Estimates for ideal, clean interfaces

With ML-estimated r2SCAN+rVV10, we obtain for Al3Sc (111) deposited on antifluorite-structured Li2O (111) (remark: this method failed a lab check: a work of adhesion's change between two substrates) an ideal work of separation of 0.6 J/m2.
Calculations on Y (0001) deposited on rock salt-structured HfC (110) with ML-estimated r2SCAN+rVV10 (remark: this method has passed no lab check, and failed one on pairs that react) yield an ideal work of separation of 4.2 J/m2.
Calculations on Y (0001) deposited on rhenium diboride-structured ReB2 (10−10) with ML-estimated r2SCAN+rVV10 (remark: this method has passed no lab check, and failed one on pairs that react) yield an ideal work of separation of 4 J/m2.
With ML-estimated r2SCAN+rVV10, we obtain for tetragonal TiAl (101) grown on hexagonal BaAg5 (10-10) an ideal work of separation of 2.1 J/m2.
Calculations on Fm-3m VN(100) on R-3m BaGeF6(01-12) with ML-estimated r2SCAN+rVV10 (remark: this method failed a lab check: work of separation) yield an ideal work of separation of 0.7 J/m2.
With ML-estimated r2SCAN+rVV10, we obtain for P63/mmc Hf(0001) on F-43m GaSb(111)B (remark: this method failed a lab check: work of separation) an ideal work of separation of 3 J/m2.
Calculations on B2 TmTl (111) grown on rhombohedral InSe (0001) with ML-estimated r2SCAN+rVV10 (remark: this method failed a lab check: work of separation) yield an ideal work of separation of 1.4 J/m2.
With ML-estimated r2SCAN+rVV10, we obtain for CuZn (110) deposited on Sr-terminated orthorhombic perovskite-structured SrZrO3 (010) (remark: this method failed a lab check: a work of adhesion's change between two substrates) an ideal work of separation of 1 J/m2.
With ML-estimated r2SCAN+rVV10, we obtain for cubic Ba2MgWO6 (110) grown on cubic BP (110) an ideal work of separation of 1.3 J/m2.
Calculations on I4/m Nb5Se4(110) on Pm-3m FeNi3(110) with ML-estimated r2SCAN+rVV10 yield an ideal work of separation of 2.6 J/m2.
With ML-estimated r2SCAN+rVV10, we obtain for F-43m GaP(100) on P21/m Bi2In4S9(001) an ideal work of separation of 0.8 J/m2.
With ML-estimated r2SCAN+rVV10, we obtain for tetragonal FePt (100) grown on orthorhombic AuSn4 (001) an ideal work of separation of 2.9 J/m2.